Machine-learning estimates, not calculations

Q: What does estimated HSE06 give for the (Hfᵢ–La_Hf) defect complex in monoclinic HfO₂ (P2₁/c)?
A: The Eb ((La_Hf-Hfᵢ)⁻ from La_Hf⁻ + Hfᵢ⁰, positive = bound) is 0.5 eV.

Task: estimate the ML-HSE06 result for the (Sr_C–Mg_Si) defect complex in 4H-SiC (P6₃mc).
Answer: Eb ((Mg_Si-Sr_C)⁻ from Mg_Si²⁻ + Sr_C⁺, positive = bound) 2.41 eV